1. glassy Pb-Ga-Ta-O (cation ratio Pb:Ga:Ta = 42:41:17): ML-DFT-r2SCAN (remark: a learned potential made the glass) static dielectric constant 17.7
2. tetragonal BaSe3(100)/zinc-blende BN(110) interface: ML-r2SCAN+rVV10 with HSE06 band edges valence offset (film less substrate) 1.71 eV